# Machine-learning estimates (not first-principles results)

Hg8Na in P6/mmm by ML-DFT-r2SCAN -> Im ε_inter at ħω = 5 eV 2.21
SiTi5 in Cm by ML-DFT-r2SCAN -> Im ε_inter at ħω = 5 eV 7.77
HfRuZn in Imma by ML-DFT-r2SCAN -> Im ε_inter at ħω = 5 eV 8.22
Ni5Pb3O in P63/mcm by ML-DFT-r2SCAN -> Im ε_inter at ħω = 5 eV 9.0
B2Ce5WZr2 in P4/mbm by ML-DFT-r2SCAN -> Im ε_inter at ħω = 5 eV 8.8
Al2IrPtZr8 in C2/m by ML-DFT-r2SCAN -> Im ε_inter at ħω = 5 eV 9.4
CaCoSc2 in P4/mmm by ML-DFT-r2SCAN -> Im ε_inter at ħω = 5 eV 5.33
Ag9Mg3Sr in C2/m by ML-DFT-r2SCAN -> Im ε_inter at ħω = 5 eV 3.58
GaHfPtRu in P4mm by ML-DFT-r2SCAN -> Im ε_inter at ħω = 5 eV 13.4
Ag2Mg10Y in Fmmm by ML-DFT-r2SCAN -> Im ε_inter at ħω = 5 eV 1.81
BiGaPSr2 in P21/m by ML-r²SCAN+rVV10 -> Im ε_inter at ħω = 5 eV 7.45
Cu4Fe16Mo3Nb in F-43m by ML-DFT-r2SCAN -> Im ε_inter at ħω = 5 eV 9.0
Fe5Ga2C3 in R-3m by ML-DFT-r2SCAN -> Im ε_inter at ħω = 5 eV 12.9
Be2C2Ir in P4/mbm by ML-DFT-r2SCAN -> Im ε_inter at ħω = 5 eV 7.69
BaGeNiSn2 in I4mm by ML-DFT-r2SCAN -> Im ε_inter at ħω = 5 eV 7.13
HfNb3Ti2 in P-1 by ML-DFT-r2SCAN -> Im ε_inter at ħω = 5 eV 12.4